Surrogate-model predictions

When a defect pair of Ti replacing Hf and B replacing Hf (Ti_Hf–B_Hf) in monoclinic HfO₂ is calculated with ML-DFT-HSE06, the binding energy of the complex for B_Hf⁻ + Ti_Hf⁻ → (B_Hf–Ti_Hf)²⁻ (> 0 is attractive) is 0.1 eV.
We ran ML-predicted DFT-HSE06 on a defect pair of Ti replacing Si and Bi replacing C (Ti_Si–Bi_C) in 4H-SiC and found that its binding energy of the complex for Bi_C⁰ + Ti_Si⁰ → (Bi_C–Ti_Si)⁰ (> 0 is attractive) is 1.1 eV.
We ran ML-DFT-HSE06 on a defect pair of a Ga-site vacancy and Mo replacing Ga (V_Ga–Mo_Ga) in zincblende GaAs and found that its binding energy of the complex for Mo_Ga⁺ + V_Ga²⁻ → (Mo_Ga–V_Ga)⁻ (> 0 is attractive) is 1.24 eV.
We ran ML-DFT-HSE06 on C on O's site next to Fe on Al's site in alpha-Al2O3 (R-3c) and found that its binding energy of the complex for neutral pair from neutral constituents (> 0 is attractive) is 1.19 eV.
We ran ML-predicted DFT-HSE06 on a defect pair of a K interstitial defect and a C interstitial defect (Kᵢ–Cᵢ) in alpha-quartz SiO₂ (#154) (remark: shallow levels aren't counted) and found that its transition level ε(2+/+) measured from the VBM is 2.3 eV.
When a defect pair of an O-site vacancy and Te replacing O (V_O–Te_O) in B4 ZnO is calculated with ML-DFT-HSE06, the binding energy of the complex for Fermi energy at the conduction band edge (> 0 is attractive) is 0.57 eV.
When a defect pair of a Mn interstitial defect and a substitutional Bi atom (Mnᵢ–Bi_Si) in c-Si is calculated with ML-predicted DFT-HSE06, the binding energy of the complex for Fermi energy at the valence band edge (> 0 is attractive) is -0.57 eV.
We ran ML-estimated DFT-r2SCAN on interstitial Al diffusion in ordered crystalline InGaZnO₄ (+1 charge state) and found that its migration barrier is 1.32 eV.
We ran ML-predicted DFT-r2SCAN on interstitial Cl diffusion in bixbyite Y₂O₃ (-1 charge state) and found that its migration barrier is 1.64 eV.
We ran estimated DFT-HSE06 on a defect pair of a substitutional In atom and a substitutional B atom (In_C–B_C) in diamond (C) and found that its binding energy of the complex for Fermi energy at the conduction band edge (> 0 is attractive) is -2.6 eV.
We ran surrogate DFT-r2SCAN on C migration by the interstitial mechanism in GeO2 (P3121) (α-quartz, charge +4) and found that its migration barrier is 1.24 eV.
We ran surrogate DFT-HSE06 on a defect pair of a Cl interstitial defect and Ga replacing Zr (Clᵢ–Ga_Zr) in monoclinic ZrO₂ (#14) (remark: shallow levels aren't counted) and found that its transition level ε(0/-) measured from the VBM is 2.63 eV.